Estimates for ideal, clean interfaces

crystal; theory; remark; work of separation per unit area [J/m^2]
hexagonal niobium nitride (10-10)/potassium lutetium sulfide (10-11) interface; estimated r2SCAN+rVV10; this method failed a lab check: work of separation; 0.4
copper dialuminide (101)/barium oxide (100) interface; estimated r2SCAN+rVV10; this method failed a lab check: work of separation; 1.1